1. AlVNi₂ (P-3m1), neutral missing Ni atom, Ni-rich: ML-DFT (r2SCAN) formation energy 1.01 eV
2. Pd₃In₈Ti₄Ba₄ (P31m): ML-DFT (r2SCAN) (remark: without LO-TO splitting) highest zone-center phonon frequency 226 cm⁻¹
3. Bi₇Pd₁₂Ba₂ (P-3): ML-DFT (r2SCAN) plasma frequency 2.83 eV
4. AgCNO (C2/m), (10-1) facet, from the bulk band edges: ML-hybrid DFT (HSE06) ionization potential 6.63 eV
5. monolayer GaTe in contact with VSe₂: ML-r²SCAN+rVV10 unrelaxed work of separation 0.26 J/m²
6. Al₄GaP₅ (Imm2), (110) facet, from the bulk band edges: ML-hybrid DFT (HSE06) ionization potential 6.09 eV
7. Cd₄TeSe₃ (Pmm2), Te on the Cd site: ML-r²SCAN+rVV10 with HSE06 band edges (remark: further charges may be stable) transition level above valence band (+1/0) 0.55 eV
8. UCoRbS₃ (Cm): ML-DFT (r2SCAN) predicted band gap 0.15 eV